| Crystal | Space group | System | Theory | Remark | Result |
|---|---|---|---|---|---|
| ZrTe2/single-layer ZrNCl contact | - | - | ML-r2SCAN+rVV10 with HSE06 band edges | this method failed a lab check | electron injection barrier 0.40 eV |
| orthorhombic Li2GeO3 | Cmc21, No. 36 | Ru dopant on a Ge site (Ru_Ge), in the growth that favours it most | ML-r2SCAN with HSE06 band edges | further charges may be stable | defect formation energy at mid-gap 1.78 eV |
| triclinic W2InO6 | P1, No. 1 | - | ML-r2SCAN+U | - | hole mass 2.24 m₀ |
| orthorhombic Dy2Ti5Ni2Sb2 | Pca21, No. 29 | - | ML-r²SCAN | - | bulk modulus K 102 GPa |
| orthorhombic Th2Be2In | Cmmm, No. 65 | - | ML-r²SCAN | - | bulk modulus K 71 GPa |
| β-Al0.75In0.5Ga0.75O3/β-Al1.25In0.5Ga0.25O3 on β-Al0.5In0.5GaO3(−201) | - | - | an ML model of a dielectric-dependent hybrid + SOC | this method failed a lab check | conduction band discontinuity ΔE_c (positive if higher in β-Al1.25In0.5Ga0.25O3) 0.37 eV |
| monoclinic ZrSe3(001)/palmierite-type Sr3V2O8(01-12) heterostructure | - | - | ML-r2SCAN+rVV10 with HSE06 band edges | - | valence band discontinuity ΔE_v (positive if higher in ZrSe3) 1.46 eV |
| Ga8SbAs7 | F-43m | As on Ga's site | ML-HSE | further charges may be stable | (1+/0) CTL above the VBM 0.61 eV |
| two-layer FeCdTe4 slab | - | - | ML-r2SCAN+rVV10 | this method failed a lab check | W_sep 0.379 J/m2 |
| monoclinic Cd3Se2S | Cc, No. 9 | H interstitial defect (H_i), in the growth that favours it most | ML-r2SCAN+rVV10 with HSE06 band edges | further charges may be stable | defect formation energy at mid-gap 1.27 eV |
| crystalline W3Al/a-HfSiO4 interface, interfacial oxygen 7 nm⁻² | - | - | ML-r²SCAN | a learned potential made the glass; this method failed a lab check | effective work function 4.55 eV |
| monoclinic Ca3Ag2In7 | Cm, No. 8 | - | ML-r²SCAN | - | shear modulus of elasticity 24.7 GPa |